Estimates, from a fitted model

ML-estimated bandgap [eV]:
La0.18Y0.82H3, 2.4
CaMgZn0.2Ni0.8N2, 1.5
NbCu3Se0.13S3.87, 2.6
S0.04Se1.96W, 1.6
CsInI3, 1.8
Ba2MnSi2Se6O, 2.9
S15Ru8As2, 1.2
Zr3V2Ru3O17, 1.5
SrZnMgN2, 2.2
Rb2NaScI6, 2.8
CsCd2H3, 3.0
GdNb0.92Cr0.08O4, 4.6
Ca2Sr0.97Zn0.03TeO6, 4.2
Ga2CoO3F2, 3.7
CoNb0.08Ta1.92O6, 3.2
K0.2Rb0.8NaSmTaO5, 4.6